Estimates for ideal, clean interfaces

When MgBr$_{2}$(0001) (P$\bar{3}$m1)/BiOI(001) (P4/nmm) is calculated with estimated r2SCAN+rVV10, the work of separation is 0.2 J m⁻². We ran estimated r2SCAN+rVV10 on Fm-3m Pt(100) on I4/mcm Fe2B(001) and found that its work of separation is 5.2 J m⁻². We ran estimated r2SCAN+rVV10 on P63/mcm Hf5Ge3(10-10) on Fm-3m VH2(111) and found that its work of separation is 3.3 J m⁻². When P-6m2 WN(0001) on P63/mmc K3Sb(10-11) is calculated with estimated r2SCAN+rVV10 (remark: this method failed a lab check: work of separation), the work of separation is 1.5 J m⁻². We ran estimated r2SCAN+rVV10 on TiIr$_{3}$(100) (Pm$\bar{3}$m)/Nb$_{3}$Te(100) (Pm$\bar{3}$n) and found that its work of separation is 5.2 J m⁻². We ran estimated r2SCAN+rVV10 on Ge$_{2}$ON$_{2}$(110) (Cmc2$_{1}$)/BN(0001) (P6$_{3}$/mmc) and found that its work of separation is 0.4 J m⁻². We ran estimated r2SCAN+rVV10 on I41/amd Mo2N(001) on P42/ncm AuI(001) (remark: this method failed a lab check: work of separation) and found that its work of separation is 1 J m⁻². We ran estimated r2SCAN+rVV10 on MgB$_{2}$(0001) (P6/mmm)/SrMg$_{2}$N$_{2}$(0001) (P$\bar{3}$m1) (remark: this method failed a lab check: work of separation) and found that its work of separation is 2.8 J m⁻². We ran estimated r2SCAN+rVV10 on SrPd$_{5}$(10$\bar{1}$0) (P6/mmm)/Mo$_{2}$C(010) (Pbcn) and found that its work of separation is 4 J m⁻². When LiGa(100) (Fd$\bar{3}$m)/VTc(110) (Pm$\bar{3}$m) is calculated with estimated r2SCAN+rVV10, the work of separation is 3.2 J m⁻². When Rb$_{2}$TeCl$_{6}$(111) (Fm$\bar{3}$m)/Li$_{2}$PdO$_{2}$(001) (Immm) is calculated with estimated r2SCAN+rVV10, the work of separation is 0.4 J m⁻². When Pd(100) (Fm$\bar{3}$m)/NbN(100) (Fm$\bar{3}$m) is calculated with estimated r2SCAN+rVV10, the work of separation is 3.1 J m⁻². When TiSi$_{2}$(111) (Fddd)/HoTl(100) (Pm$\bar{3}$m) is calculated with estimated r2SCAN+rVV10, the work of separation is 2.9 J m⁻². When ZnTiO$_{3}$(10$\bar{1}$4) (R$\bar{3}$)/HfO$_{2}$(110) (Fm$\bar{3}$m) is calculated with estimated r2SCAN+rVV10, the work of separation is 1.9 J m⁻². When HfGeTe$_{4}$(010) (Cmc2$_{1}$)/ZrOS(110) (P2$_{1}$3) is calculated with estimated r2SCAN+rVV10, the work of separation is 0.3 J m⁻². When Ni$_{2}$In$_{3}$(10$\bar{1}$0) (P$\bar{3}$m1)/ZnGeAs$_{2}$(110) (I$\bar{4}$2d) is calculated with estimated r2SCAN+rVV10 (remark: this method failed a lab check: work of separation), the work of separation is 1.6 J m⁻². When ScSi(001) (Cmcm)/SiTe$_{2}$(10$\bar{1}$0) (P$\bar{3}$m1) is calculated with estimated r2SCAN+rVV10, the work of separation is 1.5 J m⁻². We ran estimated r2SCAN+rVV10 on Fm-3m Ca(111) on P-3m1 Mg3Nb6O11(0001) (remark: this method failed a lab check: work of separation) and found that its work of separation is 1.4 J m⁻². We ran estimated r2SCAN+rVV10 on BaHfN$_{2}$(001) (P4/nmm)/NaBr(100) (Fm$\bar{3}$m) and found that its work of separation is 0.7 J m⁻². When P6322 Ni3N(10-11) on R-3m ScAlCO(10-11) is calculated with estimated r2SCAN+rVV10 (remark: this method failed a lab check: work of separation), the work of separation is 2.9 J m⁻². When Cr(100) (Im$\bar{3}$m)/Ti$_{2}$GaN(0001) (P6$_{3}$/mmc) is calculated with estimated r2SCAN+rVV10, the work of separation is 3.5 J m⁻². When Co(0001) on top of V$_{2}$C(111) (ζ-Fe2N structure) is calculated with estimated r2SCAN+rVV10 (remark: this method has passed no lab check, and failed one on pairs that react), the work of separation is 3.9 J m⁻². We ran estimated r2SCAN+rVV10 on Ta$_{5}$B$_{6}$(010) (Cmmm)/CdSe(110) (F$\bar{4}$3m) (remark: this method failed a lab check: work of separation) and found that its work of separation is 1.2 J m⁻². We ran estimated r2SCAN+rVV10 on P42/mnm Ti2N(210) on Fm-3m TaN(100) and found that its work of separation is 3.7 J m⁻².